C₅H₁₁PN₂F₄ (space group P1̄) by ML-r2SCAN+rVV10 -> valence-band hole effective mass 6.4 m0
KV6O11 (space group P21) by ML-r2SCAN+U -> valence-band hole effective mass 5.5 m0